Machine-learning estimates, not calculations

Calculations on stannite Cu2CdSnTe4(101) grown on tetragonal YPO4(100) with surrogate r²SCAN+rVV10 yield a work of separation of 0.4 J/m².

With surrogate r²SCAN+rVV10, we obtain for Fm-3m InTe(110) on R3m CsGeI3(11-20) (remark: this method failed a lab check: work of separation) a work of separation of 0.3 J/m².

With surrogate r²SCAN+rVV10, we obtain for Pm-3m FeNi3(110) on Pm-3m BaSnO3(100) (remark: this method failed a lab check: work of separation) a work of separation of 2.3 J/m².

With surrogate r²SCAN+rVV10, we obtain for orthorhombic Ir2Si(010) grown on tetragonal TaAs(103) a work of separation of 2.7 J/m².

Calculations on rhombohedral Ba2BiSbO6(01-12) grown on tetragonal LaOCl(001) with surrogate r²SCAN+rVV10 yield a work of separation of 0.3 J/m².

With surrogate r²SCAN+rVV10, we obtain for tetragonal Ca4Sb2O(001) grown on cubic CeO2(111) a work of separation of 0.9 J/m².

With surrogate r²SCAN+rVV10, we obtain for Pt(001) on a TiAl-ended Ti3AlC(001) substrate (remark: this method has passed no lab check, and failed one on pairs that react) a work of separation of 5.3 J/m².

Calculations on tetragonal W5Si3(100) grown on rhombohedral KHoS2(0001) with surrogate r²SCAN+rVV10 (remark: this method failed a lab check: work of separation) yield a work of separation of 0.4 J/m².

With surrogate r²SCAN+rVV10, we obtain for Fm-3m SrSe(100) on P42/mnm TiO2(100) a work of separation of 0.7 J/m².

Calculations on Pm-3m LiTl(100) on P3121 AlPO4(0001) with surrogate r²SCAN+rVV10 (remark: this method failed a lab check: work of separation) yield a work of separation of 1.8 J/m².

With surrogate r²SCAN+rVV10, we obtain for hexagonal Nb2GaC(0001) grown on cubic Ge(110) (remark: this method failed a lab check: work of separation) a work of separation of 3.7 J/m².

Calculations on cubic ScB12(110) grown on bcc Cr(110) with surrogate r²SCAN+rVV10 yield a work of separation of 5.4 J/m².

With surrogate r²SCAN+rVV10, we obtain for SiO2(101) (P41212) grown on rhombohedral CaPtF6(01-12) a work of separation of 1.7 J/m².

With surrogate r²SCAN+rVV10, we obtain for Ca(001) on a Li2O(110) substrate (remark: this method failed a lab check: a work of adhesion's change between two substrates) a work of separation of 0.8 J/m².

Calculations on orthorhombic NiSi(011) grown on orthorhombic Ca2SiO4(100) with surrogate r²SCAN+rVV10 (remark: this method failed a lab check: work of separation) yield a work of separation of 1.4 J/m².

Calculations on cubic LaMg(100) grown on tetragonal BaNb4O6(100) with surrogate r²SCAN+rVV10 yield a work of separation of 2 J/m².

With surrogate r²SCAN+rVV10, we obtain for cubic YIr2(110) grown on monoclinic HfS3(001) (remark: this method failed a lab check: work of separation) a work of separation of 2.2 J/m².

Calculations on cubic CsAu(110) grown on tetragonal LaOBr(001) with surrogate r²SCAN+rVV10 yield a work of separation of 0.3 J/m².

With surrogate r²SCAN+rVV10, we obtain for tetragonal MoO2(101) grown on CsCl-type PrCd(110) a work of separation of 2.5 J/m².

With surrogate r²SCAN+rVV10, we obtain for C49 ZrSi2(001) grown on orthorhombic InSbS3(001) (remark: this method failed a lab check: work of separation) a work of separation of 0.9 J/m².

Calculations on pyrochlore Bi2Ru2O7(111) grown on tetragonal TiGa3(101) with surrogate r²SCAN+rVV10 yield a work of separation of 2.6 J/m².

With surrogate r²SCAN+rVV10, we obtain for Au(111) on an YPO4(100) substrate (remark: this method failed a lab check: a work of adhesion's change between two substrates) a work of separation of 0.6 J/m².

With surrogate r²SCAN+rVV10, we obtain for β-ZrMo2O8(001) grown on cubic Ge(110) a work of separation of 0.9 J/m².

With surrogate r²SCAN+rVV10, we obtain for tetragonal Hf2Si(211) grown on cubic Fe(110) a work of separation of 4.1 J/m².

Calculations on Fm-3m CsF(100) on P213 FeSi(100) with surrogate r²SCAN+rVV10 yield a work of separation of 0.8 J/m².

Calculations on B27-TiB(101) grown on C15 LuIr2(111) with surrogate r²SCAN+rVV10 yield a work of separation of 4.9 J/m².

With surrogate r²SCAN+rVV10, we obtain for tetragonal Ni3P(110) grown on tetragonal SrHCl(001) (remark: this method failed a lab check: work of separation) a work of separation of 0.5 J/m².

Calculations on hexagonal NbSi2(0001) grown on monoclinic Nb2O5(100) with surrogate r²SCAN+rVV10 (remark: this method failed a lab check: work of separation) yield a work of separation of 1.7 J/m².

Calculations on hexagonal NbSe2(0001) grown on rhombohedral LiPb(10-11) with surrogate r²SCAN+rVV10 yield a work of separation of 1.5 J/m².

Calculations on tetragonal Mo5Si3(110) grown on fcc Pb(110) with surrogate r²SCAN+rVV10 yield a work of separation of 2.1 J/m².

Calculations on monoclinic Bi2In4S9(001) grown on tetragonal Sr2ZnN2(001) with surrogate r²SCAN+rVV10 yield a work of separation of 1 J/m².

Calculations on tetragonal TaO2(110) grown on tetragonal ZrH2(101) with surrogate r²SCAN+rVV10 yield a work of separation of 1.9 J/m².